Approximate values: calculated results with some random noise added.

Evaluating the three-dimensional migration energy for interstitial Ru diffusion in cubic In2O3 (indium(III) oxide) (Ia-3, bixbyite, charge state +2) (remark: At the highest saddle the closed shell isn't the lowest electronic state; If the spin changes on the way, to 2 unpaired electrons, the barrier in r2SCAN could be as low as 2.16 eV) with approximate hybrid DFT (HSE06) gives 2.8 eV.
Modelling Sr on Hf's site next to W on Hf's site in HfZrO4 (Pc, an ordered alloy) with approximate hybrid DFT (HSE06), one finds that the binding energy of the complex for neutral pair from neutral constituents (> 0 is attractive) is 5.23 eV.
Approximate DFT (r2SCAN) | Al in place of Ge or Si at the interface of Si0.75Ge0.25 on Si(001) (1.69×10¹⁴ per cm²) (remark: the alloy is an ordered stand-in) | energy to transfer the dopant from the Si0.75Ge0.25 interior to the interface | 0.07 eV
The approximate r²SCAN+rVV10 with HSE06 band edges result for the valence band lineup (In2Se3-tet measured from HgI2) of monolayer HgI2 stacked on monolayer In2Se3-tet (remark: this method failed a lab check: barrier for holes) is 1.33 eV.
